Throughout this document, values are a machine-learned model's estimates of what the named functional would produce, not calculations or measurements. Some random noise has been added.

The best-site segregation energy for the Al interstitial at the plane of contact between HfTiO$_4$ and Si (001) (remark: an idealized interface; a learned potential made the glass), according to estimated r²SCAN, is about -3.8 eV.
With estimated r²SCAN, the dopant segregation energy (best interface site relative to the semiconductor interior, negative if the interface is preferred) for Sn on the Si sublattice located at the Si (001)/Ti$_2$Ga$_3$ boundary (remark: an idealized interface) is -0.6 eV.
With estimated r²SCAN, the segregation energy (energy change on moving the dopant from inside the semiconductor to its most stable interface site) for the B-on-Si substitution in the interfacial region of Sr$_5$Si$_3$/SiGe (001) (remark: an idealized interface) is -0.52 eV.
Within the estimated r²SCAN approximation, the relaxed work of separation (impurity left on the energetically preferred surface) for the In (101)/Al-ended AlB$_2$ (0001) (aluminium diboride type) stack with F at a dose of 1.3e15 cm^-2 between the layers (remark: not checked against measurements) takes the value about 0.5 J/m^2.
Within the estimated r²SCAN approximation, the impurity-modified work of separation for the Nb (110)-on-Ti-ended Ti$_2$AlN (0001) (211 MAX type) interface carrying 9.2 atoms of Ti per square nanometre (remark: not checked against measurements) takes the value about 3.5 J/m^2.
Note that the estimated HSE stepwise interstitial binding energy for the defect in α-Ge made by adding a single Ti interstitial to a vacancy decorated with two Se on adjacent substitutional sites (remark: all defects neutral) is 2.2 eV.
In this work, the Eb for neutral defects (positive means attraction) for the (As(Te) + Cl(i)) complex in cubic ZnTe at the estimated HSE level is about 1.3 eV.
The entry for the interface between In (101) and HfSiO$_4$ (101) (zircon type) containing 12.0 Cl atoms per square nanometre (remark: not checked against measurements) records the estimated r²SCAN relaxed separation work (lower of the values for leaving the impurity on the film or on the substrate) as about 0.2 J/m^2.
Question: For a complex of Sb substituting for As and an Au interstitial in cubic GaAs, what is the E_bind for neutral defects (> 0 is attractive) in estimated HSE? Answer: 0.20 eV.
Question: For the Ti$_5$Sn$_3$ (relaxed from COD 1541129)/Si (111) heterointerface hosting the Mo interstitial (remark: an idealized interface), what is the energy of segregation (dopant at the optimal interface site minus dopant in the semiconductor) in estimated r²SCAN? Answer: -3.40 eV.
At the estimated r²SCAN level, the segregation energy (energy change on moving the dopant from inside the semiconductor to its most stable interface site) for interstitial Au at the plane of contact between W$_5$Si$_3$ and Si (111) (remark: an idealized interface) is -2.1 eV.
Question: For interstitial F attached to a vacancy with two Si on neighbouring lattice sites in germanium (remark: all defects neutral), what is the interstitial trapping energy in estimated HSE? Answer: 2.52 eV.
The estimated r²SCAN value of the dopant segregation energy (best interface site relative to the semiconductor interior, negative if the interface is preferred) for an interface between EuSi$_2$ (ThSi2 type) and Si (001) containing interstitial N (remark: an idealized interface) is -2.8 eV.
Method: estimated r2SCAN+rVV10; property: relaxed separation work; structure: the Bi (0001)-on-LaB$_6$ (111) (calcium hexaboride type) interface carrying O at a coverage of 1.57 ML (remark: this method has passed no lab check, and failed one on pairs that react); value: about 0.47 J/m^2.
For the Zn_i–Mo_Sn pair in rutile SnO2, the binding energy (positive if they attract) (between neutral defects) at the estimated HSE level of theory is 0.9 eV.
Estimated HSE | a vacancy of In next to interstitial Hf in zinc-blende InP (F-43m) | pair binding energy (neutral defects, energy cost of separating the pair) | 4.7 eV
Density functional theory with estimated HSE puts the complex binding energy for neutral defects (positive = bound) for the complex formed by a substitutional Re impurity at the Zn site and Pt in an interstitial position in cubic ZnS at 1.44 eV.
Note on the Cr (110)/NiGe (210) (MnP type) interface after the addition of N at 3/4 monolayer coverage (remark: this method has passed no lab check, and failed one on pairs that react): relaxed work of separation with estimated r2SCAN+rVV10 is 1.21 J/m^2.
